Estimated by a model fitted to DFT

Compound  Symmetry  System  Theory  Remark  Result
4H-SiC  -  complex of a single Al atom replacing Si and substitutional F on the C site at nearest-neighbour separation  ML-estimated HSE06  -  binding energy (attraction positive) for Al_Si(-1) + F_C(+1) → Al_Si–F_C(0) 1.39 eV
monoclinic HfO2  P21/c  nearest-neighbor pair of a Ta_Hf substitution and Sc on the Hf site  surrogate HSE06  shallow levels aren't counted  (-1/-2) level measured from the valence band maximum 5.39 eV